ML estimates:

formula	theory	remark	ideal work of separation [J m-2]
Na(110) on ZnTiO3(10−14) (ilmenite structure)	ML-r2SCAN+rVV10	this method failed a lab check	0.98